Properties predicted by machine learning for possibly hypothetical materials.

With an ML model of a dielectric-dependent hybrid+SOC, we obtain for the interface of LaAl0.5Lu0.5O3 with Y0.5Bi0.5Al0.25Sc0.75O3, pseudomorphic on GdScO3(001) (remark: this method failed a lab check) an Ev(LaAl0.5Lu0.5O3) - Ev(Y0.5Bi0.5Al0.25Sc0.75O3) of -0.73 eV. Calculations on amorphous Ge37Hf39Se24 with ML-r2SCAN meta-GGA (remark: a learned potential made the glass) yield a static dielectric constant of 19.4. With ML-r2SCAN+rVV10 with HSE06 band edges, we obtain for N on O's site in Y2O3 (Fddd) (in the growth that favours it most) (remark: further charges may be stable) an E_form (EF at midgap) of 1.65 eV. With ML-r2SCAN meta-GGA, we obtain for a dilute Rh solute in Ag (Fm-3m) a solution energy E_sol (elemental solute reference) of 0.75 eV. Calculations on the cubic AlSb(111)B/6H SiC(0001)A heterojunction, coincidence cell 2 with ML-r2SCAN+rVV10 with HSE06 band edges yield an Ev(AlSb) - Ev(SiC) of 1.28 eV. Calculations on the Ti2CCl2/MoS2 monolayer contact with ML-r2SCAN+rVV10 with HSE06 band edges (remark: this method failed a lab check) yield a barrier height ΦBn of 0.56 eV. With ML-r2SCAN with HSE06 band edges, we obtain for the SiGe(110)–CoSn2 interface (remark: this method failed a lab check) a barrier height ΦBn of 0.76 eV. With ML-HSE06+SOC, we obtain for the interface of Al0.9375Ga0.0625As0.375Sb0.625 with GaP0.375Sb0.625, pseudomorphic on InP(110) (remark: this method failed a lab check) an Ev(Al0.9375Ga0.0625As0.375Sb0.625) - Ev(GaP0.375Sb0.625) of -0.28 eV.